Estimates, from a fitted model

Columns: ML-estimated Young's modulus E [gigapascals]; ML-estimated Debye temperature [K]
Tb₀.₀₆Gd₁.₉₄O₃, 150, 370
MoGa₅In₃O₁₅, 170, 450
Nb₂B₄Mo (Immm, No. 71), 504, 740
Zr₅Al₀.₅Si₂.₅, 210, 410
Zr₀.₈₆Nb₀.₁₄O (Fm3̄m, No. 225), 260, 490
Ba₀.₉₂Ni₄Sb₉.₈₅Sn₂.₁₅, 110, 250
Cs3V11H9N3 (P21/c), 80, 330
Si₀.₂Ti₀.₈C₀.₁₄N₀.₇₇, 380, 800
RhSr, 57, 200
CoFe₂B₂, 290, 610
GaLa, 79, 250
Mo₂CoFe₅, 250, 450
Zr₄TiBN₄, 390, 650
Ti0.8Zr0.2B2, 555, 1100
Fe₆P, 190, 400
Ga5Ni4Pt, 140, 310